Compound & Symmetry & Functional & Magnetization M [μ_B/atom] \\
\hline
Ba11In6O3 & I4/mcm & ML-r²SCAN+rVV10 & 0.00 \\